Estimates for ideal, clean interfaces

- tetragonal Mo5Si3 (110)/tetragonal Ca4Bi2O (001) stack: estimated r2SCAN+rVV10 (remark: this method failed a lab check: work of separation) work of separation 1.3 J/m²
- Pnma Mg2SiO4(101) on I-42d CdGeAs2(100): estimated r2SCAN+rVV10 work of separation 1.4 J/m²
- cubic Al (111)/cubic Cs2SnCl6 (111) stack: estimated r2SCAN+rVV10 (remark: this method failed a lab check: work of separation) work of separation 0.8 J/m²
- tetragonal NbGa3 (112)/cubic CdSe (110) stack: estimated r2SCAN+rVV10 (remark: this method failed a lab check: work of separation) work of separation 0.9 J/m²